1. orthorhombic PtZr$_{2}$O$_{6}$(201) surface (Imm2): ML-r2SCAN surface energy 1.38 J/m²
2. trigonal Rh$_{2}$Ni$_{7}$ (P$\bar{3}$1m): ML-r2SCAN enthalpy of formation 0.02 eV per atom